MgMn2S4Si (Pmn2_1), manganese vacancy diffusion, ion charge: 1, path: the easiest / ML-HSE06 on a learned potential's paths / Em 0.8 eV
Ag2F6Te (P4_2/mnm) / ML-DFT-r2SCAN / average electron effective mass 1.8 m_0
LaO6Sb2Y (P2_1/c) / ML-r2SCAN+D4 / ΔEf -2.6 eV atom⁻¹
Cu6GeZn (P2_1/c) / ML-r2SCAN+rVV10 / estimated energy gap 0.0 eV
P2Pd8Zn3 (Cmmm), P–Pd antisite pair, charge: 0 / ML-DFT-r2SCAN / formation energy of a close antisite pair 2.2 eV
amorphous Bi-Te-Al-W-O (cation ratio Bi:Te:Al:W = 37:37:18:8) / ML-r2SCAN+rVV10 (remark: a learned potential made the glass) / formation energy -1.7 eV atom⁻¹
In2O9W2 (P2_1/c) / ML-DFT-HSE06 / estimated energy gap 4.1 eV
LiNi2O4 (Fd-3m), (310)-oriented surface / ML-DFT-r2SCAN / surface energy γ 1.2 J/m2